Q: What does ML-r2SCAN, quasi-harmonic to first order give for Y11Cd9Pd4 (Cmmm, No. 65)?
A: The direction-averaged linear expansion coefficient α_L(300 K) computed with the r2SCAN functional is 13.4 ×10⁻⁶ K⁻¹.

Task: estimate the ML-HSE06, on the structure from r2SCAN+rVV10 result for BeAl4Sb4Se (R3m).
Answer: ε_∞ (HSE06) 9.0

Task: estimate the ML-r2SCAN+rVV10 result for a-Si:H (7 at.% H, 2.525 g/cm3) (remark: a learned potential made the glass).
Answer: Young's modulus 126 GPa

Task: estimate the ML-HSE06 result for ErS2 (P2_1/c, No. 14) (remark: 4f levels left out).
Answer: predicted bandgap energy 1.00 eV

Task: estimate the ML-r2SCAN with HSE06's shift result for amorphous Si42N38B20 oxide (remark: a learned potential made the glass; this method failed a lab check).
Answer: predicted Tauc optical gap 4.98 eV

Q: What does ML-r2SCAN with HSE06 band edges give for iron replacing silicon (Fe_Si) in SiS2 (P2_1/c, No. 14) (remark: further charges may be stable)?
A: The transition level ε(0/-1) measured from the VBM is 1.46 eV.

Q: What does ML-HSE06+SOC give for the junction between Cd0.75Mg0.25Te and Cd0.25Mg0.75Te, (001) orientation, at the in-plane lattice constant of InAs0.0625P0.9375 (remark: this method failed a lab check)?
A: The band offset CBM(Cd0.25Mg0.75Te) − CBM(Cd0.75Mg0.25Te) is 0.35 eV.

Q: What does ML-r²SCAN give for the (21-30) surface of Li3O (P63/m)?
A: The specific surface energy is 0.43 J/m2.

Task: estimate the ML model of an optimally tuned hybrid with spin-orbit coupling result for KLa2Ti2NbO10 (P4mm, No. 99).
Answer: predicted bandgap energy 4.15 eV

Task: estimate the ML-GW (G₀W₀@r2SCAN) result for Mg6Al2V4PO17 (I-4m2, No. 119).
Answer: predicted bandgap energy 1.76 eV

Task: estimate the ML-r²SCAN result for a-SiO2/a-HfO2 (oxide layer: 50% B + 50% Nb) (remark: a learned potential made the glass; this method failed a lab check; the HfO2 is largely crystalline).
Answer: V_th shift -0.192 V

Q: What does ML-r²SCAN give for a-TiAlNbOx (Ti:Al:Nb = 68:22:10) (remark: a learned potential made the glass)?
A: The static dielectric constant ε_0 is 24.2.

Task: estimate the ML-r²SCAN result for a-SiO2/a-HfO2 (oxide layer: 50% Ca + 50% Sc) (remark: a learned potential made the glass; this method failed a lab check; the HfO2 is largely crystalline).
Answer: V_th shift -0.524 V

Q: What does an ML model of a dielectric-dependent hybrid+SOC give for BaSn0.75Ti0.25O3/PbZrO3 on Ba0.5Sr0.5ZrO3(001) (remark: this method failed a lab check)?
A: The band offset VBM(BaSn0.75Ti0.25O3) − VBM(PbZrO3) is -0.95 eV.

Task: estimate the ML model of the study of adsorption in HSE06+D4 (starting from r2SCAN's structures) result for a (101) slab of NaCaP (P4/nmm, No. 129).
Answer: energy of adsorption of hydrogen from D4-corrected HSE06 0.25 eV

Q: What does ML-r²SCAN give for the (110) surface of Rb2VAg12Te5 (I4mm)?
A: The specific surface energy is 0.39 J/m2.

Task: estimate the ML-r²SCAN result for a-Ge–Sb–Te (5 at.% Ge, 36 at.% Sb and 59 at.% Te) (remark: a learned potential made the glass).
Answer: static dielectric constant ε_0 41.7

Task: estimate the ML-r2SCAN+rVV10 result for MgZn2Be2Te5 (P1, No. 1).
Answer: hole mass 0.59 m₀

Q: What does ML-r2SCAN+rVV10 give for a (101) slab of RbSr4As3O (I4/mcm, No. 140)?
A: The specific surface energy is 0.71 J/m2.

Task: estimate the ML-r²SCAN result for a-In-Sn-Zn-O (cation ratio In:Sn:Zn = 62:27:11) (remark: a learned potential made the glass).
Answer: static dielectric constant ε_0 15.7

Task: estimate the ML-r2SCAN+rVV10 result for LiAg2P3Se9 (C2/m).
Answer: bulk modulus B_0 23.0 GPa

Q: What does ML-r2SCAN+rVV10 give for V and Se on each other's sites in V2Se3 (C2/m) (charge: 0)?
A: The formation energy of a close antisite pair is 5.69 eV.

Q: What does ML-r²SCAN give for MgTa2Ru3 (P4/mmm, No. 123)?
A: The ω_p is 2.66 eV.

Task: estimate the ML-r²SCAN result for the As–Ta exchange defect in Ta6Mn2Fe10B6As3 (Fddd, No. 70) (charge: 0).
Answer: formation energy of a close antisite pair 2.69 eV